Approximate values from a learned model for possibly hypothetical materials

hexagonal AlN(10-10) on a tetragonal Bi₂O₂Te(103) substrate
functional: ML-r²SCAN+rVV10
remark: this method failed a lab check
ideal work of separation: 1.50 J/m^2

Ba₂KNb₂O₉Ru in P-3m1, trigonal, Ru_Nb + Nb_Ru antisite pair, charge: 0
functional: ML-DFT-r2SCAN
defect formation energy E_form of a closely spaced antisite pair: -0.10 eV

Ga₆MoWZr₂ in Cmme, orthorhombic
functional: ML-DFT-r2SCAN
bulk resistivity at room temperature: 47 μΩ-cm

NbNi₃O₉SiTi in Pnma, orthorhombic, (101) slab
functional: ML-r²SCAN+U
surface energy σ: 1.27 J/m^2